Machine-learning estimates, not calculations

According to ML-predicted r2SCAN, interstitial Ni diffusion in Ge (+1 charge state) has a migration barrier of 0.13 eV. At the estimated r2SCAN level, the P–vacancy pair moving on the O sublattice in bixbyite In2O3 (+1 charge state) shows a migration barrier of 2.16 eV. At the ML-estimated r2SCAN level, interstitial Fe diffusion in polar orthorhombic HfO2 (+2 charge state) shows a migration barrier of 2.73 eV. According to ML-predicted r2SCAN, the P–vacancy pair moving on the Ta sublattice in WC-type TaN has a migration barrier of 3.94 eV. At the estimated r2SCAN level, the La–vacancy pair moving on the Al sublattice in aluminum arsenide AlAs (-3 charge state) shows a migration barrier of 2.35 eV. According to surrogate r2SCAN, B migration by the interstitial mechanism in ZnTe (F-43m) (zinc-blende, charge +3) has a migration barrier of 0.95 eV. At the estimated r2SCAN level, interstitial B diffusion in rhombohedral YOF (+1 charge state) shows a migration barrier of 0.93 eV. At the surrogate r2SCAN level, Sb migration by the interstitial mechanism in Al2O3 (R-3c) (corundum, charge +1) shows a migration barrier of 2.19 eV. At the estimated r2SCAN level, Cu migration by the interstitial mechanism in TiO2 (I41/amd) (anatase, charge +3) shows a migration barrier of 1.1 eV. According to ML-HSE06, Cr migration by the vacancy mechanism in Si (Fd-3m) (diamond-cubic, on Si's site, paired with a vacancy of Si, charge +2) has a migration barrier of 1.7 eV. At the ML-r2SCAN level, interstitial Cu diffusion in tetragonal SrTiO3 (+3 charge state) shows a migration barrier of 1.92 eV.